Calculated results with some random noise added

[approximate HSE06] 3C-SiC (F-43m), complex of substitutional nitrogen on the carbon sublattice and a carbon vacancy: binding energy associated with N_C(+1) + v_C(+2) → N_C–v_C(+3) = -1.42 eV
[approximate HSE06] cubic GaAs, indium atom occupying a gallium site next to tellurium on the arsenic site: binding energy (positive if they attract) (In_Ga(0) + Te_As(+1) → In_Ga–Te_As(+1)) = -0.05 eV
[approximate HSE06] monoclinic Ga2O3, complex of a Cl atom occupying an O site and Li at a Ga site (remark: the host may rearrange around Cl_O–Li_Ga(+2)): complex binding energy, Cl_O(+1) + Li_Ga(+1) → Cl_O–Li_Ga(+2) = 1.17 eV
[approximate HSE06] rutile GeO2, interstitial H beside N substituting for O (remark: N_O–H_i(+4) may not be converged): binding energy (positive if they attract) (N_O(+3) + H_i(+1) → N_O–H_i(+4)) = -0.19 eV
[approximate HSE06] θ-Al2O3, Hf_Al-N_O pair: charge-conserving binding energy for Hf_Al(+1) + N_O(+1) → Hf_Al–N_O(+2) = -0.52 eV
[approximate HSE06] monoclinic HfO2, Lu-on-Hf substitution directly beside one F atom in an interstitial position (remark: Lu_Hf–F_i can rearrange into a lower defect; F_i can rearrange into a lower defect): binding energy when E_F lies at the conduction band's bottom = 0.48 eV
[approximate HSE06] zinc-blende ZnSe (F-43m), substitutional Cl on the Se site and the N_Se substitutional defect on neighbouring sites: complex binding energy for total charge 0 = -0.02 eV
[approximate HSE06] BN (F-43m), complex of Be at a site normally held by B and the Mg_B substitutional defect at nearest-neighbour separation: defect-pair binding energy for Be_B(-1) + Mg_B(+1) → Be_B–Mg_B(0) = 1.09 eV